formula & functional & remark & formation energy per atom (E$_{form}$) [eV atom⁻¹] \\
\hline
W$_{15.8}$Ti$_{9.5}$Al$_{3.4}$O$_{71.3}$ glass & ML-r²SCAN+rVV10 & a learned potential made the glass & -2.61 \\
Ta$_{16.5}$Hf$_{8.9}$La$_{6.3}$O$_{68.4}$ glass & ML-r²SCAN+rVV10 & a learned potential made the glass & -3.39 \\